Calculated results with some random noise added

{"formula": "monoclinic HfO2", "sg": "P21/c", "case": "F on O's site next to Nb on Hf's site", "xc": "approximate HSE06", "remark": "some electrons of F_O–Nb_Hf(-3) may be the host's own", "complex binding energy for Fermi energy at the conduction band edge (positive if bound) [eV]": 0.51}
{"formula": "cubic GaAs", "case": "vacancy–C complex (VGa–CAs)", "xc": "approximate HSE06", "remark": "C_As–v_Ga can rearrange into a lower defect; v_Ga can rearrange into a lower defect", "complex binding energy for C_As¹⁻ + Vac_Ga¹⁻ ⇌ (C_As–Vac_Ga)²⁻ (positive if bound) [eV]": -0.02}
{"formula": "α-Al2O3", "sg": "R-3c", "case": "vacancy–Si complex (VO–SiAl)", "xc": "approximate HSE06", "remark": "Si_Al–v_O can rearrange into a lower defect", "complex binding energy for neutral pair from neutral constituents (positive if bound) [eV]": 1.62}
{"formula": "HfZrO4", "sg": "Pc", "case": "Si–Al complex (SiHf–AlHf), ordered alloy", "xc": "approximate HSE06", "remark": "the host may rearrange around Al_Hf–Si_Hf(+1)", "complex binding energy for Al_Hf⁰ + Si_Hf¹⁺ ⇌ (Al_Hf–Si_Hf)¹⁺ (positive if bound) [eV]": 0.18}
{"formula": "4H-SiC", "sg": "P63mc", "case": "vacancy–Cl complex (VC–ClC)", "xc": "approximate HSE06", "remark": "Cl_C–v_C(+5) may not be converged", "complex binding energy for Fermi energy at the valence band edge (positive if bound) [eV]": -1.97}
{"formula": "β-Ga2O3", "sg": "C2/m", "case": "Ti–S complex (TiGa–SO)", "xc": "approximate HSE06", "complex binding energy for neutral pair from neutral constituents (positive if bound) [eV]": -0.97}
{"formula": "α-quartz SiO2", "case": "Hf–Ge complex (HfSi–GeSi)", "xc": "approximate HSE06", "complex binding energy for neutral pair from neutral constituents (positive if bound) [eV]": -0.07}
{"formula": "2H-MoS2", "sg": "P63/mmc", "case": "vacancy–Nb complex (VMo–NbMo)", "xc": "approximate HSE06", "complex binding energy for Nb_Mo¹⁻ + Vac_Mo⁰ + h⁺ ⇌ (Nb_Mo–Vac_Mo)⁰ (positive if bound) [eV]": 0.16}